Estimates for ideal, clean interfaces

compound, method, remark, work of separation [J m-2]
Ti3Se4(11-20)/Nb4N5(100) interface, ML-estimated r²SCAN+rVV10, -, 1.18
Zr3Si(100)/YSi(001) interface, ML-estimated r²SCAN+rVV10, -, 2.49
NiSi(111)/ErSb(100) interface, ML-estimated r²SCAN+rVV10, -, 2.04
Nb3Pt(100)/Ta2Te3(20-1) interface, ML-estimated r²SCAN+rVV10, -, 1.72
Nb3Sn(100)/Sr(0001) interface, ML-estimated r²SCAN+rVV10, -, 1.84
P-6m2 WC(11-20) on P63/mmc Co(10-11), ML-estimated r²SCAN+rVV10, -, 4.42
PbF2(110)/K2Pt(110) interface, ML-estimated r²SCAN+rVV10, -, 0.74
CuAu(101) in contact with HfN(110), ML-estimated r²SCAN+rVV10, "this method has passed no lab check, and failed one on pairs that react", 3.03
P63mc AlN(10-10) on R3c BiAlO3(11-20), ML-estimated r²SCAN+rVV10, -, 2.27
ZrRh3(100)/Na(100) interface, ML-estimated r²SCAN+rVV10, -, 1.57
LaGa2(0001)/Xe(111) interface, ML-estimated r²SCAN+rVV10, this method failed a lab check: work of separation, 0.25
ScPO4(110)/rhombohedral Ga2O3(01-12) interface, ML-estimated r²SCAN+rVV10, -, 0.82
NbPd3(001)/YB6(110) interface, ML-estimated r²SCAN+rVV10, -, 3.96
Y6WO12(01-12)/LuN(100) interface, ML-estimated r²SCAN+rVV10, -, 1.2
RuAl(100)/KO(010) interface, ML-estimated r²SCAN+rVV10, this method failed a lab check: work of separation, 1.43
YPd3(100)/GaGeTe(0001) interface, ML-estimated r²SCAN+rVV10, this method failed a lab check: work of separation, 1.22